Estimated by a model fitted to DFT

## monoclinic HfO2, Al_Hf-Cu_i complex
ML-HSE06 results
fixed-charge binding energy for Al_Hf(-1) + Cu_i(+2) → Al_Hf–Cu_i(+1): 1.53 eV